Values estimated by a neural network for materials that may not exist (not calculations)

Calculations on trigonal Rb<sub>2</sub>Sn<sub>4</sub>Se<sub>3</sub>O<sub>15</sub> (P3m1, trigonal) with ML-r²SCAN+rVV10 yield an electron effective mass of 0.52 m_e.
With ML-RPBE, we obtain for cubic Pt<sub>3</sub>W<sub>4</sub>O<sub>12</sub>(110) (Im-3, cubic) an O adsorption energy (RPBE) of -0.01 eV.
Calculations on InAs0.9375Sb0.0625/Al0.5Ga0.5As0.375Sb0.625 on InAs(001) with ML-HSE06 + spin-orbit coupling (remark: this method failed a lab check) yield a valence band offset ΔE<sub>v</sub> (positive if lower in the second layer) of -0.20 eV.
With ML-DFT-r2SCAN, we obtain for orthorhombic ZrPd<sub>3</sub>Au<sub>2</sub> (Cmmm, orthorhombic) a bulk modulus B of 173 GPa.
Calculations on monoclinic LiSi<sub>8</sub>As<sub>3</sub> (P2<sub>1</sub>/m, monoclinic) with ML-DFT-r2SCAN yield a direction-averaged phonon thermal conductivity of the isotopically pure crystal at 300 K from the Boltzmann transport equation with r2SCAN of 5.1 W/m·K.
With ML-r²SCAN+rVV10, we obtain for cubic CuCo<sub>4</sub>GaS<sub>8</sub>(110) (F-43m, cubic) an ionization potential (IP) of 5.47 eV.
Calculations on trigonal Rb<sub>2</sub>Sr<sub>2</sub>Mn<sub>3</sub>TeO<sub>12</sub> (P-3m1, trigonal) with ML-r²SCAN+U yield a bulk modulus B of 59 GPa.
Calculations on monoclinic Mg<sub>3</sub>MoN<sub>4</sub> (C2/m, monoclinic) with ML-DFT-HSE06 yield a high-frequency dielectric constant of 5.11.
Calculations on a Co(0001) contact to 1L GeS with ML-r²SCAN+rVV10 with HSE06 band edges (remark: this method failed a lab check) yield an n-type Schottky barrier height of 1.02 eV.
With ML-DFT-r2SCAN, we obtain for cubic CaSc<sub>3</sub>CO<sub>3</sub> (I4<sub>1</sub>32, cubic) a shear modulus G of 117 GPa.
Calculations on monoclinic Mn<sub>3</sub>FeTa<sub>2</sub>O<sub>9</sub> (C2/m, monoclinic) with ML-r²SCAN+U yield a hole mass of 15.7 m_e.
With ML-r²SCAN+rVV10, we obtain for NbMoMn3As5 (P-6m2) a predicted electronic band gap of 0.00 eV.